None of the values below was calculated or measured; each is a machine-learned estimate of what the named method would yield. Some random noise has been added.

The dopant segregation energy (best interface site relative to the semiconductor interior, negative if the interface is preferred) that ML-estimated r2SCAN assigns to substitutional Mg on the Si site at an interface site in the YB12/SiGe(110) stack (remark: an idealized interface) is about -0.5 eV.
For the relaxed work of separation of Ta2C(01-11) (anti-CdI2 structure) covered first with C at 3/4 monolayer coverage and then with Sr(111) (remark: not checked against measurements), ML-estimated r2SCAN yields 2.4 J/m2.
The ML-estimated HSE06 prediction for the trapping energy (energy released when the neutral cluster binds one more neutral interstitial) of a single Ni interstitial added to the vacancy-dopant cluster As4V in Si (Fd-3m) is 1.87 eV.
With the ML-estimated HSE06 functional, the binding energy (drop in energy from two distant neutral defects to one neutral pair) for the 1NN complex of the Ta_Si substitutional defect with one Mn atom in place of a host Ge atom in SiGe, ordered as zinc blende (the real alloy is random) works out to 2.4 eV.
With the ML-estimated r2SCAN functional, the segregation energy (negative when the best interface site is more stable than a site inside the semiconductor) for a single Ga atom replacing Ge where Sc3Si5 meets Ge(001) (remark: an idealized interface) works out to -1.3 eV.
For a system consisting of F occupying one S site immediately neighbouring the P_S substitutional defect in ZnS (F-43m), the ML-estimated HSE06 binding energy (energy released when two neutral defects form a neutral pair) is 3.05 eV.
For the interface between Os(0001) and TiSi2(010) (C54 structure) containing 4.9 F atoms per square nanometre (remark: this method has passed no lab check, and failed one on pairs that react), the relaxed work of adhesion at the ML-estimated r2SCAN+rVV10 level of theory is 2.17 J/m².
Entry for corundum-type In2O3(0001) covered first with 2/3 ML of Cl and then with Ru(0001) (remark: this method failed a lab check: a work of adhesion's change between two substrates): ML-estimated r2SCAN+rVV10 work of separation (relaxed separated slabs minus the joined interface, per unit area, with the impurity on its preferred side) = 0.55 J/m2.
In this work, the pair binding strength (energy by which the neutral pair lies below its separate neutral constituents) for H on the Ge sublattice and an interstitial Pd atom side by side in SiGe (F-43m) at the ML-estimated HSE06 level is 3.1 eV.
